Properties predicted by machine learning for real and hypothetical materials (not simulated directly).

* DySnGe (Cmcm), (130) face: an ML model of the study of adsorption in HSE06+D4 (starting from r2SCAN's structures) S adsorption energy (HSE06+D4) -2.0 eV
* Y5Ag2 (C2/c), (11-1) surface: ML-r²SCAN specific surface energy 1.1 J m-2